Estimates from a network trained on simulations for real and hypothetical materials

Compound	Method	Remark	Work of separation W_sep [J/m^2]
tetragonal CuAu(001) deposited on hexagonal BN(0001)	ML-r2SCAN+rVV10	this method failed a lab check	0.5
orthorhombic SrHfO3(001) deposited on monoclinic Ba2Bi2O5(10-1)	ML-r2SCAN+rVV10	this method failed a lab check	0.9